Calculated results with some random noise added

Crystal & Case & Method & Binding energy (positive if they attract) (C_O(-2) + Si_Hf(0) → C_O–Si_Hf(-2)) [eV] \\
\hline
ferroelectric orthorhombic hafnia & silicon-carbon pair (Si(Hf)–C(O)) & approximate HSE06 hybrid DFT & 1.07 \\